Formula & Theory & Remark & Formation energy [eV per atom] \\
\hline
a-SiO$_{2}$-La$_{2}$O$_{3}$-Al$_{2}$O$_{3}$ (26.7 mol% La$_{2}$O$_{3}$ and 10.3 mol% Al$_{2}$O$_{3}$, balance SiO$_{2}$) & ML-r2SCAN meta-GGA & a learned potential made the glass & -3.31 \\